Estimates for ideal, clean interfaces

lead fluoride (111)/KErTe$_{2}$ (11-20) by ML-estimated r²SCAN+rVV10 → work of separation 0.8 J m-2
barium selenide (100)/mercuric fluoride (111) by ML-estimated r²SCAN+rVV10 → work of separation 1.2 J m-2
tantalum nitride (10-10) [P-6m2]/diplatinum silicide (100) by ML-estimated r²SCAN+rVV10 → work of separation 1.7 J m-2
chromium nitride (100)/germanium (110) by ML-estimated r²SCAN+rVV10 → work of separation 1 J m-2
HfSiS (001)/tantalum disilicide (10-10) by ML-estimated r²SCAN+rVV10 → work of separation 1.4 J m-2
cadmium diphosphide (010)/Zr$_{3}$GeO$_{8}$ (001) by ML-estimated r²SCAN+rVV10 → work of separation 0.6 J m-2
lanthanum (001) on a dititanium nitride (111) substrate by ML-estimated r²SCAN+rVV10 (remark: this method has passed no lab check, and failed one on pairs that react) → work of separation 2.1 J m-2
ScPd$_{3}$ (110)/thulium (10-10) by ML-estimated r²SCAN+rVV10 → work of separation 4 J m-2